Within ML-HSE06 + spin-orbit coupling, InAs0.125P0.875/AlAs0.875P0.125 on GaP0.375Sb0.625(001) (remark: this method failed a lab check) is found to have a band offset VBM(InAs0.125P0.875) − VBM(AlAs0.875P0.125) of 0.07 eV. Within ML-HSE06 + spin-orbit coupling, the Al0.125Ga0.875As/GaAs0.6875P0.3125 interface, coherently strained to (001)-oriented InP (remark: this method failed a lab check) is found to have a band offset VBM(Al0.125Ga0.875As) − VBM(GaAs0.6875P0.3125) of -0.02 eV.